Estimates, from a fitted model

# ML-estimated band gap [eV]; ML-estimated bulk modulus [GPa]; ML-estimated room-temperature thermal conductivity [W/(m K)]; ML-estimated atomic volume [Å³ per atom]; ML-estimated ion-clamped dielectric constant
P0.91Ge0.09 (Fd-3m) 1.21 27.1 5.3 20.8 10
Bi4GeS7 (P-3m1) 0.82 43.5 0.77 24.6 15
nickel zinc oxide (Ni0.22Zn0.8O2) 2.45 130 4.05 10.98 4.6
LaFeAs0.9Ge0.1O 0.33 92 3.11 17.57 11
SrMg2AlN3 3.33 114 3.48 13.14 4.6
CoLiO7P2 3.18 65 3.33 11.08 2.9
Dy4Si1.2Ge1.8Se6O6 2.29 73 1.57 18.93 5.4
BaP12Sc2Si7 1.27 66 3.34 19.85 11
K6ZnTe3MoS4 1.70 18.5 0.87 32.2 4.2
BaGeK2Te4 1.54 17.6 0.79 36.7 5.7
K2H4RuPCl5O3 (P21/c) 2.80 14.6 0.87 18.38 2.7
manganese nitride (MnN3) 3.15 44.7 6.6 12.76 5.1
TeI1.2Cl2.8 2.09 11.4 0.55 33.9 5.1
InAs0.93P0.07 0.44 59 11.5 27.7 12
Cs1.98K0.02Se3 1.47 15.2 0.53 38.0 4.6
Si0.75Ge0.25C 2.87 216 129 10.75 6.6